Machine-learning estimates, not calculations

surrogate HSE06 predicts that interstitial K next to interstitial Na in wurtzite AlN has a binding energy (positive if they attract) (K_i(+1) + Na_i(+1) → K_i–Na_i(+2)) of -0.32 eV.